Machine-learning estimates, not calculations

Formula	Space group	Case	Functional	Remark	Transition level above valence band (0/-1) [eV]
cubic BAs	F4̄3m	C_B-Crᵢ complex	ML-HSE06 hybrid DFT	shallow levels aren't counted	1.67